Estimates for ideal, clean interfaces

Q: What does surrogate r2SCAN+rVV10 give for a film of hafnium carbide (100) (Fm-3m) on krypton difluoride (101) (I4/mmm) (remark: this method failed a lab check: work of separation)?
A: The interface separation energy is 4.02 J m⁻².

Q: What does surrogate r2SCAN+rVV10 give for a film of Ti<sub>3</sub>O(10-11) (P-31c) on barium peroxide (110) (I4/mmm) (remark: this method failed a lab check: work of separation)?
A: The interface separation energy is 5.96 J m⁻².

Q: What does surrogate r2SCAN+rVV10 give for a film of TmIn<sub>3</sub>(100) (Pm-3m) on Ni<sub>2</sub>In<sub>3</sub>(01-11) (P-3m1)?
A: The interface separation energy is 1.84 J m⁻².

Q: What does surrogate r2SCAN+rVV10 give for a film of strontium(0001) (P6<sub>3</sub>/mmc) on arsenic(0001) (R-3m)?
A: The interface separation energy is 1.04 J m⁻².

Q: What does surrogate r2SCAN+rVV10 give for a film of magnesium diboride (10-10) (P6/mmm) on gold(110) (Fm-3m)?
A: The interface separation energy is 2.41 J m⁻².

Task: estimate the surrogate r2SCAN+rVV10 result for a film of trinickel silicide (110) (Pm-3m) on tantalum(100) (Im-3m).
Answer: interface separation energy 5.89 J m⁻²

Task: estimate the surrogate r2SCAN+rVV10 result for a film of strontium hydride bromide (001) (P4/nmm) on TaRuSb(110) (F-43m).
Answer: interface separation energy 0.49 J m⁻²

Task: estimate the surrogate r2SCAN+rVV10 result for Pm-3m SrTl(110) on Pnma SrGd2O4(001) (remark: this method failed a lab check: work of separation).
Answer: interface separation energy 1.04 J m⁻²